Estimates, from a fitted model

ML-estimated hardness [GPa]:
Cr$_3$Sc: 5.9
Ta$_{0.02}$V$_{0.98}$C (#225): 30.5
C$_4$Co$_4$Si: 12.1
Hf$_{0.0477}$Ti$_{0.9063}$V$_{0.135}$Cr$_{1.911}$: 8.3
Cr2MoB4: 19.5
As$_2$KNb$_3$Ru$_3$: 7.0
Sn$_{31}$W$_{17}$: 4.16
Y$_{0.04}$Mn$_{2.62}$Fe$_5$B$_2$: 11.5
Zn0.96Cu0.04: 2.44
Cu3NbS3: 3.66
BaTlAgS3: 1.45
Zr$_{0.97}$Re$_{0.03}$: 1.71
O$_9$Pt$_2$S$_5$: 3.89